ML-hybrid DFT (HSE06) predicts that amorphous Al16.8Si11.2Ta7O65 (remark: a learned potential made the glass) has an estimated gap with tail states of 5.0 eV.
ML-DFT (r2SCAN) predicts that crystalline Nb3ZrN4 on top of a-ZrO2, with 7 O/nm² at the interface (remark: a learned potential made the glass; this method failed a lab check) has a Φm,eff of 4.7 eV.
ML-r2SCAN+rVV10 gives BaYScTe4 [P2/m, no. 10] an electron effective mass of 0.5 m_e.
ML-r2SCAN+rVV10 predicts that Rb2Bi2US6 (510) [C2/m, no. 12] (from the bulk band edges) has an E_vac − E_VBM of 4.4 eV.
ML-r2SCAN+rVV10 with HSE06 band edges gives P212121 Ag2GeO3(001) on P63/mmc MoSe2(0001) a valence band offset (Ag2GeO3 relative to MoSe2) of -0.4 eV.
ML-r2SCAN with HSE06 band edges gives a tin substitutional on sulfur (SnS) in KUOS2 [P21/m, no. 11] (remark: further charges may be stable) a transition level ε(+1/0) measured from the VBM of 1.4 eV.
ML-DFT (r2SCAN) gives scandium dissolved at low concentration in beta-cobalt metal an enthalpy of solution from the pure element of 0.1 eV.
ML-DFT (r2SCAN) gives Rb2C3O3N3H [Cmcm, no. 63] a mh* of 11 m_e.
ML-hybrid DFT (HSE06) predicts that HfV2Te5 [Cmcm, no. 63] has an estimated electronic band gap of 0.0 eV.
ML-r2SCAN+rVV10 with HSE06 band edges gives ML SnSe2 contacted by Co (0001) (remark: this method failed a lab check) a Schottky barrier to the conduction band of 0.1 eV.
ML-DFT (r2SCAN) predicts that Ca3Pt3Ni [Cmcm, no. 63] has a formation energy of -0.8 eV/atom.
ML-DFT (r2SCAN) predicts that Li2TeB3 [Cmc21, no. 36] has a high-frequency relative permittivity of 6.4.
ML-DFT (r2SCAN) gives Hf3Co4C4 [Immm] an estimated electronic band gap of 0.0 eV.
ML-r2SCAN+rVV10 predicts that Ca3GeO4(O2) [Pnma, no. 62] has a formation energy of -2.6 eV/atom.
ML-RPBE gives the (101) surface of Rh3Pd2B2 [C2/m] a ΔE_N (RPBE) of -0.2 eV.
an ML model of the study of adsorption in HSE06 (starting from r2SCAN's structures) predicts that the (001) surface of SbSi4Te5 [I4/mmm] has an adsorption energy E_ads of H2O calculated with the HSE06 hybrid functional of -0.2 eV.